Approximate values from a learned model for possibly hypothetical materials (not simulated directly)

BaNi₂Sn₂ (C2/m) by ML-r²SCAN -> interband ε2 (0.75 eV) 27.3
IrMgSn₃ (I4mm) by ML-r²SCAN -> interband ε2 (0.75 eV) 41.0